None of the values below was calculated or measured; each is a machine-learned estimate of what the named method would yield. Some random noise has been added.

Turning to a layer of Cu(001) on a substrate of MgF2(110) with 7.6e14 atoms/cm² of chromium sandwiched between them (remark: this method failed a lab check: a work of adhesion's change between two substrates), the ML-estimated r²SCAN+rVV10 work of separation (relaxed, with the impurity staying on whichever surface gives the lower energy) amounts to 0.80 J/m2.
With exchange and correlation described by ML-estimated DFT (r2SCAN), the relaxed interfacial work of separation for a film of Ti(0001) on AlF3(10-10) with 1.3e15 atoms/cm² of chlorine at the interface (remark: not checked against measurements) is about 0.07 J/m2.
System: the Ir(001)/ZrSiO4(100) interface with 9.3 atoms/nm² of oxygen (remark: this method failed a lab check: a work of adhesion's change between two substrates); functional: ML-estimated r²SCAN+rVV10; work of separation (relaxed, with the impurity staying on whichever surface gives the lower energy): 0.8 J/m2.
In the case of Cu(001) bonded to ZrO2-terminated BaZrO3(001) with 5.7 atoms of chlorine per square nanometre in between (remark: not checked against measurements), the relaxed work of separation (impurity left on the energetically preferred surface) from ML-estimated DFT (r2SCAN) is 0.4 J/m2.
The film-substrate work of separation (including relaxation, with the impurity remaining on the surface where it is more stable) that ML-estimated DFT (r2SCAN) assigns to an interface holding 12.3 atoms of aluminum per square nanometre between V(110) and rutile-structured TiO2(100) (remark: not checked against measurements) is 1.34 J/m2.
The table lists the ML-estimated r²SCAN+rVV10 relaxed work of separation for the Cu(111)/Si-terminated La2SiO5(010) stack with carbon at a dose of 3.2e14 cm^-2 between the layers (remark: this method failed a lab check: a work of adhesion's change between two substrates) as 0.8 J/m2.
With ML-estimated DFT (r2SCAN), the relaxed work of separation (impurity left on the energetically preferred surface) for a layer of Sn(100) on a substrate of rock salt-structured TaN(001) with 12.5 manganese atoms per square nanometre sandwiched between them (remark: not checked against measurements) is 3.9 J/m2.
Within ML-estimated DFT (r2SCAN), the work of separation (relaxed, with the impurity staying on whichever surface gives the lower energy) for a film of Co(0001) on Al-terminated Ti2AlN(0001) with an amount of sulfur equivalent to 1/4 ML at the interface (remark: not checked against measurements) comes to 2.3 J/m2.
For an overlayer of Pt(001) on PtCoO2(01-12) with 5.8e14 atoms/cm² of carbon at the buried interface (remark: not checked against measurements), we find the ML-estimated DFT (r2SCAN) relaxed separation work (lower of the values for leaving the impurity on the film or on the substrate) to be 1.55 J/m2.
Turning to the Sn(100)/ZrN(110) interface with 1.0e15 atoms/cm² of fluorine (remark: this method has passed no lab check, and failed one on pairs that react), the ML-estimated r²SCAN+rVV10 separation energy per unit area (after relaxation, impurity kept on the side that minimizes the energy) amounts to 0.3 J/m2.
The ML-estimated r²SCAN+rVV10 result for the work of separation of CuPd(110) on La2SiO5(-101) with 12.4 atoms/nm² of silicon where the two meet (remark: this method failed a lab check: a work of adhesion's change between two substrates) is 0.6 J/m2.
Estimated work of separation (relaxed, with the impurity staying on whichever surface gives the lower energy) for NiAl(110) on LiAlO2(100) with 0.59 ML of silicon where the two meet (remark: this method failed a lab check: a work of adhesion's change between two substrates) (ML-estimated r²SCAN+rVV10): 0.54 J/m2.
Density functional theory with ML-estimated DFT (r2SCAN) puts the interfacial work of separation for a layer of La(111) on a substrate of TaB(111) with 7.9e14 atoms/cm² of chlorine sandwiched between them (remark: not checked against measurements) at 1.64 J/m2.
With the ML-estimated DFT (r2SCAN) functional, the interfacial work of separation (both surfaces relaxed, impurity retained by the one that binds it more strongly) for Sn(100) in contact with ZrN(001) across an interface containing 3/4 ML of hydrogen (remark: not checked against measurements) works out to 0.62 J/m2.
For an overlayer of CuZn(110) on TaSi2(11-21) with 2.6e14 sulfur atoms per square centimetre at the buried interface (remark: this method has passed no lab check, and failed one on pairs that react), the ML-estimated r²SCAN+rVV10 relaxed separation work (lower of the values for leaving the impurity on the film or on the substrate) is about 1.6 J/m2.
